A fitted model's guesses for known or invented materials (not simulated directly).

ML-r2SCAN+SOC run on ScGaTeO6 (P-31c) finished: VB spin splitting = 0.00 meV
ML-r2SCAN+SOC run on Mg₂GeI₆ (P-31m) finished: VB spin splitting = 0.00 meV